Machine-learning estimates, not calculations

* HfMo2 (111)/Mg (10-10) junction: ML-estimated r²SCAN+rVV10 interface separation energy 3.43 J/m²